{"compound": "Ca3In2N4", "space_group": "P212121", "method": "ML-r2SCAN", "remark": "without LO-TO splitting", "highest phonon wavenumber at q = 0 (without LO–TO splitting) [cm⁻¹]": 611}
{"compound": "CoF2", "space_group": "Fm-3m", "method": "ML-r2SCAN", "remark": "without LO-TO splitting", "highest phonon wavenumber at q = 0 (without LO–TO splitting) [cm⁻¹]": 370}
{"compound": "CsLa(SO₄)₂", "space_group": "P2₁/c, #14", "method": "ML-r2SCAN", "remark": "without LO-TO splitting", "highest phonon wavenumber at q = 0 (without LO–TO splitting) [cm⁻¹]": 1243}
{"compound": "K3NaSeO5", "space_group": "P3", "method": "ML-r2SCANh", "remark": "without LO-TO splitting", "highest phonon wavenumber at q = 0 (without LO–TO splitting) [cm⁻¹]": 799}